Machine-learning estimates, not calculations

crystal, space group, system, functional, remark, result
wurtzite aluminum nitride, -, Fe_Al–V_N pair, surrogate hybrid DFT (HSE06), -, "binding energy of the complex (Fe_Al^- + V_N^+ -> (Fe_Al-V_N)^0, positive if bound) 1.77 eV"
boron arsenide, "F-43m, no. 216", "vacancy-assisted diffusion of substitutional Ti on B sites, zinc-blende, charge state -4", ML-DFT (r2SCAN), -, migration barrier 3.64 eV
monoclinic ZrO2, P21/c, Be on Zr's site next to N on O's site, ML-estimated hybrid DFT (HSE06), -, "binding energy of the complex (Be_Zr^- + N_O^4+ -> (Be_Zr-N_O)^3+, positive if bound) 4.28 eV"
wurtzite zinc oxide, "P6_3mc, no. 186", Hf_Zn–Sb_Zn pair, estimated hybrid DFT (HSE06), shallow levels aren't counted, trap level Et − Ev (2+/3+) 2 eV
4H-SiC, P63mc, Bi on C's site next to interstitial N, ML-hybrid DFT (HSE06), -, "binding energy of the complex (Bi_C^- + N_i^- -> (Bi_C-N_i)^2-, positive if bound) -0.02 eV"
α-quartz germanium dioxide, -, Ga_Ge–Li_Ge pair, ML-hybrid DFT (HSE06), -, "binding energy of the complex (Ga_Ge^- + Li_Ge^+ -> (Ga_Ge-Li_Ge)^0, positive if bound) 1.74 eV"
zincblende zinc selenide, "F-43m, no. 216", As_Se–P_Se pair, ML-estimated hybrid DFT (HSE06), -, "binding energy of the complex (As_Se^0 + P_Se^- -> (As_Se-P_Se)^-, positive if bound) 0.27 eV"
baddeleyite-type hafnium oxide, -, Fe_Hf–Zr_Hf pair, surrogate hybrid DFT (HSE06), -, "binding energy of the complex (neutral defects, positive if bound) 0.03 eV"
HfZrO4, Pc, "In on Hf's site next to In on Zr's site, an ordered alloy", ML-predicted hybrid DFT (HSE06), -, "binding energy of the complex (neutral defects, positive if bound) 0.76 eV"
tin dioxide, "P4_2/mnm, no. 136", "Mo diffusing interstitially, rutile, charge state +2", ML-hybrid DFT (HSE06), -, migration barrier 1.29 eV
TiSi2, Fddd, "Lu migration by the vacancy mechanism, C54, on Ti's site, paired with a vacancy of Ti", ML-estimated DFT (r2SCAN), -, migration barrier 4.1 eV
A-type lanthanum oxide, -, C_O–Cl_i pair, ML-predicted hybrid DFT (HSE06), -, "binding energy of the complex (C_O^4+ + Cl_i^+ -> (C_O-Cl_i)^5+, positive if bound) 1.67 eV"
diamond cubic Si, Fd-3m, B on Si's site next to Ga on Si's site, ML-estimated hybrid DFT (HSE06), -, "binding energy of the complex (B_Si^- + Ga_Si^- + h⁺ -> (B_Si-Ga_Si)^-, positive if bound) -0.02 eV"
zinc sulfide, "F-43m, no. 216", "Ti diffusing interstitially, zinc-blende, charge state +4", estimated DFT (r2SCAN), -, migration barrier 1.83 eV
yttrium oxyfluoride, "R-3m, no. 166", "Ta diffusing interstitially, rhombohedral, charge state +5", surrogate DFT (r2SCAN), -, migration barrier 2.57 eV
zinc-blende GaAs, F-43m, Ge on Ga's site next to interstitial Cr, ML-predicted hybrid DFT (HSE06), -, "binding energy of the complex (neutral defects, positive if bound) 0.13 eV"
zincblende Si0.5Ge0.5, "F-43m, no. 216", "Bi_Ge–Zn_Ge pair, ordered alloy structure", ML-hybrid DFT (HSE06), -, "binding energy of the complex (Bi_Ge^+ + Zn_Ge^2- -> (Bi_Ge-Zn_Ge)^-, positive if bound) 0.6 eV"
zinc-blende InP, F-43m, F on P's site next to Ni on In's site, ML-estimated hybrid DFT (HSE06), shallow levels aren't counted, trap level Et − Ev (-/+) 1.25 eV
alpha-quartz silica, -, Sn_Si–Te_O pair, ML-predicted hybrid DFT (HSE06), -, "binding energy of the complex (Sn_Si^- + Te_O^0 -> (Sn_Si-Te_O)^-, positive if bound) 0.93 eV"
2H-molybdenum disulfide, -, Mg_Mo–Ta_Mo pair, surrogate hybrid DFT (HSE06), -, "binding energy of the complex (Mg_Mo^0 + Ta_Mo^- + h⁺ -> (Mg_Mo-Ta_Mo)^0, positive if bound) 0.4 eV"
carbon, "Fd-3m, no. 227", P_C–Ti_C pair, ML-estimated hybrid DFT (HSE06), -, "binding energy of the complex (P_C^0 + Ti_C^- -> (P_C-Ti_C)^-, positive if bound) 0.94 eV"
sinoite (disilicon dinitride oxide), -, C_N–Cu_Si pair, ML-hybrid DFT (HSE06), -, "binding energy of the complex (C_N^- + Cu_Si^2- -> (C_N-Cu_Si)^3-, positive if bound) -0.81 eV"
tungstenite (tungsten disulfide), "P6_3/mmc, no. 194", Co_i–H_i pair, estimated hybrid DFT (HSE06), -, "binding energy of the complex (neutral defects, positive if bound) 1.28 eV"
boron nitride, "F-43m, no. 216", Cl_N–F_N pair, ML-predicted hybrid DFT (HSE06), -, "binding energy of the complex (neutral defects, positive if bound) 2.72 eV"
IGZO, "P2/m, no. 10", "S_O–V_Ga pair, ordered alloy structure", estimated hybrid DFT (HSE06), -, "binding energy of the complex (S_O^2+ + V_Ga^0 -> (S_O-V_Ga)^2+, positive if bound) 4.97 eV"
cubic scandium oxide, "Ia-3, no. 206", P_Sc–K_i pair, ML-predicted hybrid DFT (HSE06), shallow levels aren't counted, trap level Et − Ev (-/+) 4.5 eV
cuprite cuprous oxide, -, Sb_Cu–C_i pair, estimated hybrid DFT (HSE06), shallow levels aren't counted, trap level Et − Ev (+/2+) 0.02 eV
MgO, Fm-3m, "C migration by the interstitial mechanism, rock-salt, charge -2", ML-predicted hybrid DFT (HSE06), -, migration barrier 2.33 eV
c-indium oxide, -, Be_In–C_O pair, surrogate hybrid DFT (HSE06), shallow levels aren't counted, trap level Et − Ev (3+/5+) 1.94 eV
zircon-type hafnium silicate, -, Al_Si–Ga_Si pair, ML-predicted hybrid DFT (HSE06), shallow levels aren't counted, trap level Et − Ev (0/+) 0.37 eV
bixbyite yttrium oxide, -, Mo_Y–P_Y pair, estimated hybrid DFT (HSE06), -, "binding energy of the complex (Mo_Y^2+ + P_Y^2+ -> (Mo_Y-P_Y)^4+, positive if bound) -0.09 eV"
YAG, "Ia-3d, no. 230", "Hf diffusing interstitially, garnet, charge state +4", ML-DFT (r2SCAN), -, migration barrier 1.7 eV